These calculated values have been blurred a little, so none is exact.

The table lists the approximate r²SCAN+rVV10 with HSE06 band edges hole barrier from the lower sheet into the upper for a MgBr2/PbI2 van der Waals heterostructure (remark: this method failed a lab check: barrier for holes) as about 1.1 eV.
For the hole barrier from the lower sheet into the upper for a ZrS3/Cu2WS4 van der Waals heterostructure (remark: this method failed a lab check: barrier for holes), the approximate r²SCAN+rVV10 with HSE06 band edges value is 0.2 eV.
Evaluating the hole barrier from the lower sheet into the upper for a MgPSe3/BiTeBr van der Waals heterostructure (remark: this method failed a lab check: barrier for holes) with approximate r²SCAN+rVV10 with HSE06 band edges gives 0.36 eV.
The table lists the approximate r²SCAN+rVV10 with HSE06 band edges hole barrier from the lower sheet into the upper for a BN/InSe van der Waals heterostructure (remark: this method failed a lab check: barrier for holes) as about 0.51 eV.
With the approximate r²SCAN+rVV10 with HSE06 band edges functional, the hole barrier from the lower sheet into the upper for a phosphorene/antimonene van der Waals heterostructure (remark: this method failed a lab check: barrier for holes) works out to about 0.8 eV.
For a PtTeSe/MoSTe van der Waals heterostructure (remark: unreliable, as it has next to no gap; this method failed a lab check: barrier for holes), the approximate r²SCAN+rVV10 with HSE06 band edges hole barrier from the lower sheet into the upper is 0.5 eV.
The approximate r²SCAN+rVV10 with HSE06 band edges hole barrier from the lower sheet into the upper for a BN/PtSeTe van der Waals heterostructure (remark: this method failed a lab check: barrier for holes) is about 2.0 eV.
Estimated hole barrier from the lower sheet into the upper for Ca(OH)2 on Bi2Te2S (remark: this method failed a lab check: barrier for holes) (approximate r²SCAN+rVV10 with HSE06 band edges): about 0.34 eV.
